crystal  symmetry  theory  volume-normalised absorption cross-section of a small spherical particle in water over 400–700 nm [μm²/μm³]
Ga2Ag  Pmmn, no. 59  ML-r2SCAN  7.04
Ni4GaBe2C3  R3m, no. 160  ML-r2SCAN  18.4
Zr3CdN4  I4/mmm, no. 139  ML-r2SCAN  20.4
Ti3BeFe2Si3W6  Amm2, no. 38  ML-r2SCAN  11.0
YScSb2  Pmmn  ML-r2SCAN+rVV10  12.5
Al2DySi2  P-3m1, no. 164  ML-r2SCAN  11.5
Sr5Ga2SnAu5  Pmn21  ML-r2SCAN  25.6
Fe4MnNiSe8  F-43m, no. 216  ML-r2SCAN+U  17.9